Machine-learning estimates, not calculations

When the Mn–O complex (Mn_{Al}–O_{i}) in wurtzite AlN [P63mc] is calculated with ML-predicted HSE06 (remark: shallow levels aren't counted), the (+1/0) thermodynamic transition level above the valence band edge is 1.12 eV.
We ran ML-estimated r2SCAN on Sn_{i} diffusion in O4SiZr [I41/amd] (zircon-type, charge state +2) and found that its migration barrier is 0.59 eV.
When Be_{i} diffusion in BN [P63/mmc] (hexagonal, charge state 0) is calculated with ML-estimated r2SCAN, the migration barrier is 0.29 eV.
When the Cu–Na complex (Cu_{i}–Na_{i}) in ordered Hf0.5Zr0.5O2 [Pc] (atomically ordered alloy) is calculated with estimated HSE06 (remark: shallow levels aren't counted), the (+3/+2) thermodynamic transition level below the conduction band edge is 3.46 eV.
When the F–Na complex (F_{C}–Na_{i}) in 3C-CSi [F-43m] is calculated with estimated HSE06, the E_b (positive = bound) for F_{C}^+1 + Na_{i}^+1 + e⁻ ⇌ (F_{C}-Na_{i})^+1 is 0.48 eV.
When the Sn–Ni complex (Sn_{Zr}–Ni_{i}) in m-O2Zr is calculated with surrogate HSE06, the E_b (positive = bound) for Sn_{Zr}^0 + Ni_{i}^+1 ⇌ (Sn_{Zr}-Ni_{i})^+1 is 0.25 eV.
When the Zn–C complex (Zn_{Ga}–C_{i}) in zinc-blende GaSb [F-43m] is calculated with surrogate HSE06, the E_b (positive = bound) for Zn_{Ga}^-1 + C_{i}^+2 ⇌ (Zn_{Ga}-C_{i})^+1 is 0.79 eV.
When the Sr–Ni complex (Sr_{In}–Ni_{i}) in ZB InP is calculated with ML-HSE06, the E_b (positive = bound) for Sr_{In}^-1 + Ni_{i}^+2 ⇌ (Sr_{In}-Ni_{i})^+1 is 0.91 eV.
We ran ML-HSE06 on the Fe–Te complex (Fe_{In}–Te_{As}) in CuAu-I ordered In0.5Ga0.5As (atomically ordered alloy) and found that its E_b (positive = bound) for Fe_{In}^-1 + Te_{As}^+1 ⇌ (Fe_{In}-Te_{As})^0 is 0.54 eV.
When Na on In's site next to W on Zn's site in InGaZnO4 [P2/m] (an ordered alloy) is calculated with surrogate HSE06, the E_b (positive = bound) for Na_{In}^-2 + W_{Zn}^+4 ⇌ (Na_{In}-W_{Zn})^+2 is 2.46 eV.
When Ga on Ge's site next to interstitial Ni in diamond-cubic Ge [Fd-3m] is calculated with ML-estimated HSE06, the E_b (positive = bound) for neutral pair from neutral constituents is 0.39 eV.
We ran ML-estimated HSE06 on the S–Li complex (S_{O}–Li_{i}) in ferroelectric orthorhombic HfO2 and found that its E_b (positive = bound) for Fermi energy at the conduction band edge is 0.58 eV.
We ran surrogate HSE06 on the Fe–Si complex (Fe_{i}–Si_{i}) in diamond cubic Si [Fd-3m] and found that its E_b (positive = bound) for Fe_{i}^+1 + Si_{i}^0 ⇌ (Fe_{i}-Si_{i})^+1 is 1.25 eV.
When the As–O complex (As_{O}–O_{i}) in quartz (O2Si) [P3221] is calculated with ML-predicted HSE06 (remark: shallow levels aren't counted), the (+1/0) thermodynamic transition level above the valence band edge is 3.32 eV.
We ran ML-predicted HSE06 on Mo on Zn's site next to interstitial Cu in zinc-blende ZnSe [F-43m] (remark: shallow levels aren't counted) and found that its (+1/0) thermodynamic transition level above the valence band edge is 1.9 eV.
When the C–Ti complex (C_{In}–Ti_{In}) in c-In2O3 is calculated with estimated HSE06 (remark: shallow levels aren't counted), the (+3/+2) thermodynamic transition level above the valence band edge is 0.22 eV.
When P_{i} diffusion in AlAs [F-43m] (zinc-blende, charge state +1) is calculated with ML-estimated HSE06, the migration barrier is 0.9 eV.
We ran ML-predicted HSE06 on Zr_{i} diffusion in SZn [F-43m] (zinc-blende, charge state +2) and found that its migration barrier is 1.48 eV.
We ran ML-predicted HSE06 on the Hf–In complex (Hf_{Al}–In_{Al}) in alpha-Al2O3 [R-3c] (remark: shallow levels aren't counted) and found that its (+1/-1) thermodynamic transition level above the valence band edge is 6.41 eV.
When the Be–Si complex (Be_{i}–Si_{i}) in β-N4Si3 [P63/m] is calculated with surrogate HSE06, the E_b (positive = bound) for Fermi energy at the conduction band edge is 1.34 eV.
We ran ML-predicted HSE06 on W_{i} diffusion in GaN [P63mc] (wurtzite, charge state +1) and found that its migration barrier is 1.31 eV.
When the Pd–Cl complex (Pd_{C}–Cl_{i}) in C [Fd-3m] is calculated with surrogate HSE06, the E_b (positive = bound) for Pd_{C}^0 + Cl_{i}^0 ⇌ (Pd_{C}-Cl_{i})^0 is 3.41 eV.
When the As–N complex (As_{O}–N_{O}) in tetragonal OSn is calculated with surrogate HSE06, the E_b (positive = bound) for As_{O}^-1 + N_{O}^-1 + h⁺ ⇌ (As_{O}-N_{O})^-1 is 0.24 eV.
When As on Si's site next to Pd on Si's site in zinc-blende SiGe [F-43m] (an ordered alloy) is calculated with surrogate HSE06 (remark: shallow levels aren't counted), the (+1/0) thermodynamic transition level above the valence band edge is 0.28 eV.
When migration of the O_{As}–V_{As} pair in AsGa [F-43m] (zinc-blende, charge state -2) is calculated with ML-predicted r2SCAN, the migration barrier is 2.87 eV.
When the La–Mo complex (La_{Zn}–Mo_{Zn}) in wurtzite OZn [P63mc] is calculated with surrogate HSE06 (remark: shallow levels aren't counted), the (+3/+2) thermodynamic transition level above the valence band edge is 1.41 eV.
We ran ML-HSE06 on Nb on Mo's site next to Si on Mo's site in 2H-MoS2 [P63/mmc] and found that its E_b (positive = bound) for Nb_{Mo}^-1 + Si_{Mo}^-2 ⇌ (Nb_{Mo}-Si_{Mo})^-3 is -0.86 eV.
When Pd_{i} diffusion in LiO3Ta [R3c] (rhombohedral, charge state +2) is calculated with ML-HSE06, the migration barrier is 1.89 eV.
When Re_{i} diffusion in CdTe [F-43m] (zinc-blende, charge state +2) is calculated with surrogate r2SCAN, the migration barrier is 0.97 eV.
We ran estimated HSE06 on the Ge–Hf complex (Ge_{Mg}–Hf_{Mg}) in periclase (MgO) (remark: shallow levels aren't counted) and found that its (0/-1) thermodynamic transition level above the valence band edge is 5.98 eV.
We ran estimated HSE06 on the N–N complex (N_{O}–N_{O}) in wurtzite BeO (remark: shallow levels aren't counted) and found that its (+1/0) thermodynamic transition level above the valence band edge is 2.18 eV.
When Sn on W's site next to interstitial Be in 2H-WS2 [P63/mmc] is calculated with ML-HSE06, the E_b (positive = bound) for neutral pair from neutral constituents is 3.28 eV.